A machine-learned model estimated all of the following values to approximate the stated functional; they are not calculations or measurements. Some random noise has been added.

We consider an interstitial W atom at the interface of Mo3Ge on Si(111) (remark: an idealized interface), for which the surrogate r2SCAN meta-GGA best-site segregation energy is -3.2 eV.
The surrogate r2SCAN meta-GGA solute segregation energy (energy with the dopant at its preferred interface site less that with it in the semiconductor) for Al substituting for Si sitting between the Nb3Rh film and the Si(001) surface (remark: an idealized interface) is about -1.6 eV.
The surrogate HSE06 hybrid DFT number for the association energy for neutral pair from neutral constituents (positive if bound) of Be on Ge's site next to interstitial H in zinc-blende SiGe (F-43m, an ordered alloy) is 2.1 eV.
The surrogate r2SCAN meta-GGA functional places the energy of segregation (dopant at the optimal interface site minus dopant in the semiconductor) for the NbSi2 (CrSi2 type)/SiGe(110) interface with Al at a site normally held by Si (remark: an idealized interface) at -0.83 eV.
Using surrogate HSE06 hybrid DFT, we find that the neutral-interstitial binding energy for an interstitial Pt atom held at a vacancy decorated with three Ge on adjacent substitutional sites in diamond cubic Si is about 4.5 eV.
